## CoAl/AlP(110) contact
ML-r2SCAN results
interface energy E_int: 1.47 J m-2